Hf$_3$NiSn$_7$O$_{16}$ in Pbca, Hf–Sn exchange defect, charge: 0 / ML-r²SCAN / energy to exchange two nearby atoms 1.26 eV
Fe3CaC in Pm-3m, Fe and Ca on each other's sites, charge: 0 / ML-r²SCAN / energy to exchange two nearby atoms 3.67 eV
As$_3$SnNb$_4$ in Pm$\bar{3}$m, As–Sn exchange defect, charge: 0 / ML-r2SCAN+rVV10 / energy to exchange two nearby atoms 0.03 eV
PtGa$_2$ in Fm$\bar{3}$m, Pt–Ga exchange defect, charge: 0 / ML-r²SCAN / energy to exchange two nearby atoms 1.88 eV
TmCo4B4 in P42/nmc, Co and Tm on each other's sites, charge: 0 / ML-r²SCAN / energy to exchange two nearby atoms 4.75 eV
PrPdZn in P$\bar{6}$2m, Pd–Zn exchange defect, charge: 0 / ML-r²SCAN / energy to exchange two nearby atoms 0.64 eV
Zr$_3$Cu in Pm$\bar{3}$n, Cu–Zr exchange defect, charge: 0 / ML-r²SCAN / energy to exchange two nearby atoms 1.12 eV
Sc$_2$CP in P6$_3$/mmc, C–P exchange defect, charge: 0 / ML-r²SCAN / energy to exchange two nearby atoms 2.32 eV
ZnSb$_6$ in Cmcm, Sb–Zn exchange defect, charge: 0 / ML-r²SCAN / energy to exchange two nearby atoms 0.95 eV
AcSb$_3$Te$_6$ in R$\bar{3}$m, Ac–Sb exchange defect, charge: 0 / ML-r2SCAN+rVV10 / energy to exchange two nearby atoms 0.11 eV
BaZn$_2$As$_2$ in Pnma, As–Zn exchange defect, charge: 0 / ML-r²SCAN / energy to exchange two nearby atoms 3.01 eV
NaMnVO$_4$ in Pnma, Na–Mn exchange defect, charge: 0 / ML-r²SCAN / energy to exchange two nearby atoms 0.53 eV
Ba$_2$Cu$_2$Zn$_{15}$ in R$\bar{3}$m, Cu–Zn exchange defect, charge: 0 / ML-r²SCAN / energy to exchange two nearby atoms -0.25 eV
WMo$_7$O$_{24}$ in R3, Mo–W exchange defect, charge: 0 / ML-r²SCAN / energy to exchange two nearby atoms -0.04 eV
PtSb in P6$_3$/mmc, Pt–Sb exchange defect, charge: 0 / ML-r²SCAN / energy to exchange two nearby atoms 3.04 eV
SbAsO$_4$ in P2$_1$/m, As–Sb exchange defect, charge: 0 / ML-r2SCAN+rVV10 / energy to exchange two nearby atoms 1.92 eV
NaOsO$_3$ in R$\bar{3}$, Na–Os exchange defect, charge: 0 / ML-r²SCAN / energy to exchange two nearby atoms 4.27 eV
Mg$_3$Hg$_2$S$_5$ in I$\bar{4}$m2, Hg–Mg exchange defect, charge: 0 / ML-r2SCAN+rVV10 / energy to exchange two nearby atoms -0.12 eV
Mn2GeSi in P21, Mn and Si on each other's sites, charge: 0 / ML-r²SCAN / energy to exchange two nearby atoms 1.96 eV
Sn$_2$Ir$_5$RhB$_2$ in P4/mbm, Rh–Sn exchange defect, charge: 0 / ML-r²SCAN / energy to exchange two nearby atoms 1.63 eV
TiBeSi in Imma, Be–Si exchange defect, charge: 0 / ML-r²SCAN / energy to exchange two nearby atoms 1.08 eV
C12H8P8 in P-1, P and H on each other's sites, charge: 0 / ML-r²SCAN / energy to exchange two nearby atoms 1.87 eV
Be2AlGe2N5 in P-3m1, Ge and Be on each other's sites, charge: 0 / ML-r²SCAN / energy to exchange two nearby atoms 1.50 eV
Cr$_5$TaB$_6$ in C2/m, Cr–Ta exchange defect, charge: 0 / ML-r²SCAN / energy to exchange two nearby atoms 0.35 eV